# Neural-network predictions (not simulated directly)

| crystal | theory | remark | εs |
|---|---|---|---|
| Si-Ge-B-O glass (cation ratio Si:Ge:B = 47:31:22) | ML-r²SCAN | a learned potential made the glass | 4.26 |